formula, symmetry, theory, result
rhombohedral silver orthotellurate (Ag6TeO6), "R-3, no. 148", ML-DFT (r2SCAN), high-frequency dielectric constant 6.2
Ca2SnO3, Immm, ML-hybrid DFT (HSE06), high-frequency dielectric constant 5.3
cubic ordered Mg2.5Zn0.5Sb2, "P-43m, no. 215", ML-DFT (r2SCAN), r2SCAN electronic dielectric constant 12
monoclinic Ba2La2Zr2Sc2SnO14, "Pc, no. 7", ML-DFT (r2SCAN), high-frequency dielectric constant 4.5